Estimated by a model fitted to DFT

Task: estimate the ML-predicted HSE06 result for the 1NN complex of Al on the Si sublattice with a single Ti atom replacing Si in c-Si (remark: shallow levels aren't counted).
Answer: location of ε(0/-1) above the valence band edge 0.34 eV

Q: What does surrogate HSE06 give for H on Si's site next to Ti on Si's site in 4H-SiC (remark: shallow levels aren't counted)?
A: The transition level for -1/-2 relative to the VBM is 1.68 eV.

Q: What does estimated HSE06 give for one Hf atom in an interstitial position next to the P-on-Hf substitution in monoclinic HfO2 (remark: shallow levels aren't counted)?
A: The 0/-1 level relative to the VBM is 4.58 eV.

Q: What does estimated HSE06 give for Zr at a site normally held by Al in the first coordination shell of B on the Al sublattice in zinc-blende AlAs [F-43m] (remark: shallow levels aren't counted)?
A: The +1/0 level, VBM-referenced is 1.72 eV.

Task: estimate the ML-predicted HSE06 result for a nearest-neighbor pair of an extra, interstitial O atom and Te substituting for O in cubic Sc2O3 [Ia-3] (remark: shallow levels aren't counted).
Answer: position of the +5/+4 level above the VBM 0.03 eV

Task: estimate the ML-estimated HSE06 result for Re on the In sublattice in the first coordination shell of one Se atom in place of a host P atom in zinc-blende InP [F-43m] (remark: shallow levels aren't counted).
Answer: energy of the +2/+1 transition above the valence band top 0.54 eV

Q: What does ML-estimated HSE06 give for Be at a site normally held by W adjacent to one F atom in place of a host Se atom in 2H-WSe2 [P63/mmc] (remark: shallow levels aren't counted)?
A: The energy of the -1/-2 transition above the valence band top is 0.84 eV.

Q: What does ML-estimated HSE06 give for C on Ge's site next to interstitial N in diamond-cubic Ge [Fd-3m] (remark: shallow levels aren't counted)?
A: The transition level above valence band (0/-1) is 0.57 eV.

Task: estimate the ML-predicted HSE06 result for a single P atom replacing Zr paired with a single Mn atom replacing Zr at nearest-neighbour distance in baddeleyite (ZrO2) (remark: shallow levels aren't counted).
Answer: transition level above valence band (0/-1) 2.62 eV

Q: What does ML-predicted HSE06 give for an oxygen interstitial beside a Cu_i interstitial in zinc-blende SiGe (an ordered alloy) (remark: shallow levels aren't counted)?
A: The ε(+1/-1) referenced to the valence band edge is 1 eV.

Q: What does ML-predicted HSE06 give for the Fe_La-Cr_i complex in rhombohedral LaAlO3 [R-3c] (remark: shallow levels aren't counted)?
A: The (0/-1) level measured from the valence band maximum is 4.06 eV.

Q: What does ML-predicted HSE06 give for one O atom in an interstitial position as a nearest neighbour of the Al monovacancy in alpha-Al2O3 (remark: shallow levels aren't counted)?
A: The ε(-3/-5) referenced to the valence band edge is 5.18 eV.

Task: estimate the ML-HSE06 result for substitutional N on the O site in the first coordination shell of the F-on-O substitution in cuprite Cu2O (remark: shallow levels aren't counted).
Answer: position of the 0/-2 level above the VBM 1.42 eV

Task: estimate the estimated HSE06 result for the C-on-Mg substitution directly beside As at a site normally held by Mg in rock-salt MgO (remark: shallow levels aren't counted).
Answer: ε(+3/+1) referenced to the valence band edge 3.56 eV

Task: estimate the ML-predicted HSE06 result for an extra H atom between lattice sites adjacent to interstitial H in rutile GeO2 [P42/mnm] (remark: shallow levels aren't counted).
Answer: transition level above valence band (+2/0) 3.52 eV

Q: What does estimated HSE06 give for Be at a Hf site paired with a H interstitial in HfZrO4 [Pc] (an ordered alloy) (remark: shallow levels aren't counted)?
A: The transition level above valence band (+2/+1) is 0.62 eV.

Task: estimate the ML-predicted HSE06 result for iron substituting for silicon next to nitrogen replacing an oxygen atom in hafnon, HfSiO4 (remark: shallow levels aren't counted).
Answer: ε(+4/+3) − E_V 0.97 eV

Q: What does surrogate HSE06 give for arsenic substituting for silicon paired with selenium at an oxygen site in α-quartz SiO2 [P3221] (remark: shallow levels aren't counted)?
A: The ε(+1/-1) referenced to the valence band edge is 4.32 eV.

Q: What does surrogate HSE06 give for substitutional Ta on the Ca sublattice beside Sc in place of one Ca atom in fluorite CaF2 (remark: shallow levels aren't counted)?
A: The thermodynamic charge transition level (-1/-2) from the valence band is 8.82 eV.

Q: What does surrogate HSE06 give for a vacancy on the W sublattice directly beside K on the W sublattice in tungstenite (WS2) [P63/mmc] (remark: shallow levels aren't counted)?
A: The -1/-2 thermodynamic level (from VBM) is 0.87 eV.

Task: estimate the ML-estimated hybrid DFT (HSE06) result for a vanadium interstitial defect adjacent to a Na interstitial defect in molybdenite (MoS2) [No. 194] (remark: shallow levels aren't counted).
Answer: transition level above valence band (+2/+1) 0.86 eV

Q: What does surrogate HSE06 give for a complex of Mn at a site normally held by Ga and Ag at a site normally held by Ga at nearest-neighbour separation in wurtzite GaN (remark: shallow levels aren't counted)?
A: The -1/-2 charge-state transition energy above the VBM is 1.93 eV.

Q: What does ML-predicted HSE06 give for Ba on Al's site next to interstitial vanadium (V, which isn't a vacancy) in wurtzite AlN [P63mc] (remark: shallow levels aren't counted)?
A: The transition level ε(-/0) measured from the VBM is 4.79 eV.

Q: What does surrogate HSE06 give for the Re-on-Ti substitution and a single Li atom replacing Ti on neighbouring sites in anatase TiO2 [I41/amd] (remark: shallow levels aren't counted)?
A: The thermodynamic charge transition level (0/-1) from the valence band is 3.05 eV.

Q: What does ML-estimated HSE06 give for a complex of a vacant N site and the O interstitial at nearest-neighbour separation in β-Si3N4 [P63/m] (remark: shallow levels aren't counted)?
A: The ε(+2/+1) − E_V is 0.18 eV.

Q: What does ML-HSE06 give for an Al_Y substitution next to sulfur on the oxygen site in cubic Y2O3 (remark: shallow levels aren't counted)?
A: The transition level above valence band (+4/+2) is 1.32 eV.

Task: estimate the surrogate HSE06 result for a complex of a Na_Ga substitution and a Sc atom occupying a Ga site in zinc-blende GaSb [F-43m] (remark: shallow levels aren't counted).
Answer: thermodynamic charge transition level (-1/-2) from the valence band 0.18 eV

Q: What does ML-HSE06 give for substitutional Mo on the Ga site directly beside an interstitial Ga atom in beta-Ga2O3 [C2/m] (remark: shallow levels aren't counted)?
A: The (+2/+1) level measured from the valence band maximum is 3.64 eV.

Q: What does ML-predicted HSE06 give for substitutional Ti on the In site immediately neighbouring W on the In sublattice in bixbyite In2O3 (remark: shallow levels aren't counted)?
A: The +4/+3 thermodynamic level (from VBM) is 2.37 eV.

Q: What does surrogate HSE06 give for a complex of the Bi_C substitutional defect and a single Cr interstitial at nearest-neighbour separation in diamond (remark: shallow levels aren't counted)?
A: The 0/-1 level relative to the VBM is 4.64 eV.

Task: estimate the ML-HSE06 result for Sb substituting for B beside a Be atom occupying a B site in h-BN [P63/mmc] (remark: shallow levels aren't counted).
Answer: transition level above valence band (+1/0) 3.2 eV

Task: estimate the surrogate HSE06 result for tellurium at an oxygen site beside germanium in place of one gallium atom in InGaZnO4 [P2/m] (an ordered alloy) (remark: shallow levels aren't counted).
Answer: ε(+3/+1) − E_V 0.71 eV